Surrogate-model predictions

alpha-germanium, interstitial vanadium atom next to an antimony substitutional | surrogate HSE06 (remark: shallow levels aren't counted) | transition level above valence band (+1/0): 0.63 eV
α-Al2O3 in R-3c, Nb on Al's site next to interstitial Fe | ML-estimated HSE06 | binding energy (positive if they attract) (Nb_Al(+2) + Fe_i(+2) → Nb_Al–Fe_i(+4)): -1.3 eV
alpha-quartz silica, nitrogen-barium pair (N<sub>O</sub>–Ba<sub>Si</sub>) | ML-estimated HSE06 (remark: shallow levels aren't counted) | transition level above valence band (+2/+1): 1.76 eV
α-gallium nitride, nitrogen-carbon pair (N<sub>i</sub>–C<sub>N</sub>) | ML-HSE06 | binding energy (positive if they attract) (C_N(+1) + N_i(+3) → C_N–N_i(+4)): 3.56 eV